Estimates for ideal, clean interfaces

At the ML-estimated r2SCAN+rVV10 level, cubic Cu3Au(100) with an orthorhombic V3B4(001) overlayer shows a W_sep of 4.07 J m-2.

According to ML-estimated r2SCAN+rVV10, tetragonal Ba2PbO4(112) with a TaN(10-10) [P-6m2] overlayer (remark: this method failed a lab check: work of separation) has a W_sep of 1.88 J m-2.

At the ML-estimated r2SCAN+rVV10 level, cubic BaF2(110) with an orthorhombic Rh2S3(100) overlayer shows a W_sep of 0.45 J m-2.

According to ML-estimated r2SCAN+rVV10, Zn(0001) in contact with HfN(001) (remark: this method has passed no lab check, and failed one on pairs that react) has a W_sep of 1.9 J m-2.

At the ML-estimated r2SCAN+rVV10 level, P63mc InN(11-20) on I-42d CdGeAs2(100) shows a W_sep of 1.4 J m-2.

At the ML-estimated r2SCAN+rVV10 level, R-3m Pt2Te3(0001) on Pnnm PtGe2(010) shows a W_sep of 0.77 J m-2.

At the ML-estimated r2SCAN+rVV10 level, tetragonal SrMoO4(112) with a cubic Au(110) overlayer (remark: this method failed a lab check: work of separation) shows a W_sep of 0.6 J m-2.

According to ML-estimated r2SCAN+rVV10, cubic AgI(110) with a monoclinic HfSe3(10-1) overlayer has a W_sep of 0.21 J m-2.

At the ML-estimated r2SCAN+rVV10 level, orthorhombic SrHfO3(010) with an orthorhombic Sr2Nb2O7(010) overlayer shows a W_sep of 1.26 J m-2.

According to ML-estimated r2SCAN+rVV10, cubic MgCu2(110) with a cubic BaMoO3(110) overlayer has a W_sep of 1.44 J m-2.

At the ML-estimated r2SCAN+rVV10 level, Pm-3m NbO(100) on Pm-3m Ca3SnO(100) (remark: this method failed a lab check: work of separation) shows a W_sep of 1.84 J m-2.

At the ML-estimated r2SCAN+rVV10 level, Fm-3m Ir(111) on I4/mcm Mo5Ge3(110) shows a W_sep of 4.66 J m-2.

At the ML-estimated r2SCAN+rVV10 level, orthorhombic BaZnOS(001) with a cubic Ni(100) overlayer (remark: this method failed a lab check: work of separation) shows a W_sep of 1.5 J m-2.

According to ML-estimated r2SCAN+rVV10, cubic Ir3Ge7(110) with a hexagonal Zr(0001) overlayer has a W_sep of 3.56 J m-2.

According to ML-estimated r2SCAN+rVV10, cubic LaSn3(100) with a trigonal Co2AlSi2(11-20) overlayer has a W_sep of 2.04 J m-2.

At the ML-estimated r2SCAN+rVV10 level, cubic Ti3AlC(110) with a cubic Au(110) overlayer shows a W_sep of 5.08 J m-2.